# Properties predicted by machine learning for materials that may not exist (not first-principles results)

Q: What does ML-r2SCAN with HSE06 band edges give for dysprosium on the cadmium site in CdO (cadmium oxide) (F$\bar{4}$3m) (at the chemical potential limit most favorable to the defect) (remark: further charges may be stable)?
A: The formation energy with Fermi level in mid gap is -0.91 eV.

Q: What does ML-r2SCAN+rVV10 give for 2L-InCl$_3$ (remark: this method failed a lab check)?
A: The work of separation is 0.170 J/m².

Task: estimate the ML-HSE06 result for nitrogen on the selenium site in RbAgSe$_4$ (rubidium silver selenide) (P2$_1$2$_1$2$_1$) (remark: further charges may be stable).
Answer: transition level above valence band (0/-1) 1.14 eV

Q: What does ML-r²SCAN give for the (102) surface of Ca$_2$CoC (calcium cobalt carbide) (I$\bar{4}$2d)?
A: The work function is 2.80 eV.

Q: What does ML-r2SCAN+rVV10 give for Cs$_3$NaSn$_4$Te$_4$ (cesium sodium tin telluride) (R$\bar{3}$)?
A: The estimated band gap is 1.08 eV.

Task: estimate the ML-r2SCAN+rVV10 with HSE06 band edges result for a vacancy on the sulfur sublattice in BaZnPbS$_4$ (barium zinc lead sulfide) (Fdd2) (remark: further charges may be stable).
Answer: transition level above valence band (+1/0) 0.73 eV

Q: What does ML-r²SCAN give for BaRe2Mg2Sn2 (R-3m)?
A: The bulk modulus is 68 GPa.

Task: estimate the ML-r²SCAN result for BaTlCr$_4$BAuS$_{11}$ (P$\bar{1}$) (remark: without LO-TO splitting).
Answer: highest zone-center phonon 653 cm-1

Task: estimate the ML-r2SCAN+rVV10 result for Fm-3m NaBr(110) on P3221 SiO2(10-10) (remark: this method failed a lab check).
Answer: work of separation 1.16 J/m²

Task: estimate the ML-r2SCAN+U result for Sc2MoF9 (P-3m1).
Answer: hole mass 11.6 m_e

Q: What does ML-r2SCAN+rVV10 with HSE06 band edges give for monolayer PdSe$_2$/Pd(111) (remark: this method failed a lab check)?
A: The electron barrier is 1.03 eV.

Q: What does ML-r2SCAN with HSE06 band edges give for vanadium on the scandium site in SrCaSc$_2$O$_5$ (strontium calcium scandium oxide) (C2/m) (at the chemical potential limit most favorable to the defect) (remark: further charges may be stable)?
A: The formation energy with Fermi level in mid gap is -0.05 eV.

Q: What does ML-r2SCAN+U give for Li$_3$NiP$_2$O$_8$ (C2/m)?
A: The bulk modulus is 90 GPa.

Q: What does ML-r2SCANh give for CoBaO$_2$ (cobalt barium oxide) (C2/m)?
A: The estimated band gap is 2.48 eV.

Q: What does ML-r2SCAN+rVV10 with HSE06 band edges give for P42/mnm SnO2(110) on Fm-3m RbBr(100)?
A: The valence offset (film less substrate) is -0.60 eV.

Task: estimate the ML-HSE06 with spin–orbit coupling result for the In$_{0.75}$Al$_{0.0625}$Ga$_{0.1875}$As–In$_{0.1875}$Al$_{0.0625}$Ga$_{0.75}$As heterointerface, (001) orientation, at the in-plane lattice constant of InAs$_{0.156}$P$_{0.844}$ (remark: this method failed a lab check).
Answer: hole barrier from the first layer into the second -0.09 eV

Task: estimate the ML-HSE06 result for Mg$_4$SnW$_2$O$_{12}$ (magnesium tin tungsten oxide) (Pm$\bar{3}$).
Answer: estimated band gap 4.45 eV

Q: What does ML-r2SCAN+rVV10 give for amorphous HfAlTaO$_x$ (Hf:Al:Ta = 47:32:21) (remark: a learned potential made the glass)?
A: The formation energy is -3.42 eV/atom.

Q: What does ML-HSE06 give for a hafnium-on-fluorine antisite in CuHfF$_7$ (copper hafnium fluoride) (P2$_1$) (remark: further charges may be stable)?
A: The transition level above valence band (0/-1) is 3.54 eV.

Q: What does ML-r2SCAN+rVV10 with HSE06 band edges give for monolayer WSi$_2$N$_4$/Sc(10$\bar{1}$0) (remark: this method failed a lab check)?
A: The electron barrier is 0.10 eV.

Q: What does ML-r²SCAN give for an isolated Re solute atom in face-centered cubic Pd?
A: The heat of solution from its element is -0.01 eV.

Q: What does ML-r2SCAN+rVV10 with HSE06 band edges give for the Sn-terminated SrSnO$_3$(010) (orthorhombic perovskite type)–Cu(001) interface?
A: The electron barrier is 0.92 eV.

Task: estimate the ML-r²SCAN result for intermetallic Nb$_4$Cu$_3$ (P6/mmm).
Answer: bulk modulus 180 GPa

Q: What does ML-HSE06 give for cobalt on the zinc site in ZnSe (zinc selenide) (P6$_3$mc) (remark: further charges may be stable)?
A: The transition level above valence band (+1/0) is 0.01 eV.